Estimates, from a fitted model

compound | ML-estimated volume per atom [Å³ per atom]
Y<sub>2</sub>Co<sub>7</sub> = 14.6
Fe<sub>0.71</sub>Mg<sub>0.29</sub>Sb<sub>2</sub>O<sub>4</sub> = 15.2
NaLi<sub>2</sub>H<sub>6</sub>N<sub>3</sub> = 9.2
K<sub>6</sub>TlAs<sub>4</sub> = 33
Cs<sub>14</sub>K<sub>2</sub>Zr<sub>3</sub>O<sub>14</sub> = 25
P-3m1 HfS<sub>1.8</sub>Te<sub>0.2</sub> = 23
Na<sub>5</sub>Nd<sub>4</sub>Si<sub>4</sub>O<sub>16</sub>F = 13.0
PtGe<sub>3</sub> = 17.8
P-42<sub>1</sub>m Dy<sub>2</sub>Be<sub>2</sub>SiO<sub>7</sub> = 10.6
BaH<sub>9</sub>C<sub>5</sub>SNO<sub>2</sub> = 10.7
Ca<sub>2</sub>NiTeO<sub>6</sub> = 11.5
C2/m V2CrS4 = 15.8
HoPt = 21
Nb4Re7Si6 = 14.6
SrVAgO<sub>4</sub> = 14.6
La0.437Li0.437Ca0.0625Sr0.0625TiO3 = 11.3